# Machine-learning estimates for materials that may not exist (not calculations)

ML-DFT (r2SCAN) run on LiY2Cu2F11 in #97 finished: hole mass = 42 m_e
ML-DFT (r2SCAN) run on Li3Y3(GaO3)4 in #186 finished: hole mass = 5.1 m_e